Approximate values: calculated results with some random noise added.

The entry for migration of the Mn_Rh–V_Rh pair in elemental rhodium records the approximate r²SCAN vacancy–solute binding energy (positive values indicate attraction) as 0.0 eV.
Turning to Sn migration by the vacancy mechanism in Al (Fm-3m, fcc, on Al's site, paired with a vacancy of Al), the approximate r²SCAN vacancy–solute binding energy (positive values indicate attraction) amounts to about 0.3 eV.
The vacancy–solute binding energy (positive values indicate attraction) that approximate r²SCAN assigns to migration of the Ni_Pt–V_Pt pair in platinum is 0.0 eV.
When migration of the Nb_Ag–V_Ag pair in metallic silver is treated with approximate r²SCAN, the vacancy–solute binding energy (positive values indicate attraction) is about 0.0 eV.
The short answer is that the approximate r²SCAN vacancy–solute binding energy (positive values indicate attraction) for migration of the Au_Mo–V_Mo pair in molybdenum is 0.7 eV.
The predicted vacancy–solute binding energy (positive values indicate attraction) for migration of the Pd_Ni–V_Ni pair in nickel, using approximate r²SCAN, is about 0.17 eV.
Density functional theory with approximate r²SCAN puts the vacancy–solute binding energy (positive values indicate attraction) for migration of the W_Mo–V_Mo pair in molybdenum at 0.0 eV.
The approximate r²SCAN result for the vacancy–solute binding energy (positive values indicate attraction) of migration of the Ag_Al–V_Al pair in aluminium is 0.1 eV.
Here the vacancy–solute binding energy (positive values indicate attraction) for Si migration by the vacancy mechanism in Mo (Im-3m, bcc, on Mo's site, paired with a vacancy of Mo) is given by approximate r²SCAN as about 0.1 eV.
The approximate r²SCAN prediction for the vacancy–solute binding energy (positive values indicate attraction) of migration of the Ta_Nb–V_Nb pair in columbium is 0.0 eV.
At the approximate r²SCAN level, the vacancy–solute binding energy (positive values indicate attraction) for W migration by the vacancy mechanism in Rh (Fm-3m, fcc, on Rh's site, paired with a vacancy of Rh) is about -0.03 eV.
Within approximate r²SCAN, the vacancy–solute binding energy (positive values indicate attraction) for migration of the W_Au–V_Au pair in gold comes to 0.16 eV.
Result for migration of the Sn_Rh–V_Rh pair in elemental rhodium, approximate r²SCAN level, vacancy–solute binding energy (positive values indicate attraction): 0.30 eV.
For Ti migration by the vacancy mechanism in Ta (Im-3m, bcc, on Ta's site, paired with a vacancy of Ta), the vacancy–solute binding energy (positive values indicate attraction) expected from approximate r²SCAN is 0.16 eV.
Approximate r²SCAN puts the vacancy–solute binding energy (positive values indicate attraction) for migration of the Mn_Rh–V_Rh pair in elemental rhodium at about -0.03 eV.
The vacancy–solute binding energy (positive values indicate attraction) for migration of the In_W–V_W pair in wolfram, according to approximate r²SCAN, is 0.81 eV.
Entry for Ru migration by the vacancy mechanism in Nb (Im-3m, bcc, on Nb's site, paired with a vacancy of Nb): approximate r²SCAN vacancy–solute binding energy (positive values indicate attraction) = 0.27 eV.
When migration of the W_Ni–V_Ni pair in nickel is treated with approximate r²SCAN, the vacancy–solute binding energy (positive values indicate attraction) is 0.13 eV.
